Estimated by a model fitted to DFT

According to ML-estimated r2SCAN+rVV10, a film of cubic ZrMo$_2$(110) on cubic LaN(100) (remark: this method failed a lab check: work of separation) has a work of separation of 2.57 J/m².
At the ML-estimated r2SCAN+rVV10 level, a film of monoclinic Ga$_2$Se$_3$(010) on tetragonal CuAlSe$_2$(110) shows a work of separation of 1.18 J/m².
According to ML-estimated r2SCAN+rVV10, W$_2$B(101) (CuAl2 structure) with a La(111) overlayer (remark: this method has passed no lab check, and failed one on pairs that react) has a work of separation of 3.39 J/m².
According to ML-estimated r2SCAN+rVV10, a film of W(110) (Im-3m) on rhombohedral Ga$_2$O$_3$(10-11) (remark: this method failed a lab check: work of separation) has a work of separation of 2.77 J/m².